β-AlIn0.25Ga0.75O3–β-Al0.75In0.5Ga0.75O3 heterointerface grown on β-In0.25Ga1.75O3(001) | an ML model of a dielectric-dependent hybrid+SOC (remark: this method failed a lab check) | hole barrier from β-AlIn0.25Ga0.75O3 into β-Al0.75In0.5Ga0.75O3 -0.17 eV
LaGaO3–NaTaO3 heterointerface grown on PbTiO3(001) | an ML model of a dielectric-dependent hybrid+SOC (remark: this method failed a lab check) | hole barrier from LaGaO3 into NaTaO3 0.18 eV
β-(Al0.375Ga0.625)2O3–β-AlIn0.5Ga0.5O3 heterointerface grown on β-Al0.5In0.5GaO3(−201) | an ML model of a dielectric-dependent hybrid+SOC (remark: this method failed a lab check) | hole barrier from β-Al0.75Ga1.25O3 into β-AlIn0.5Ga0.5O3 -0.16 eV
β-(Al0.75Ga0.25)2O3–β-AlIn0.25Ga0.75O3 heterointerface grown on β-Al1.25Ga0.75O3(010) | an ML model of a dielectric-dependent hybrid+SOC (remark: this method failed a lab check) | hole barrier from β-Al1.5Ga0.5O3 into β-AlIn0.25Ga0.75O3 -0.09 eV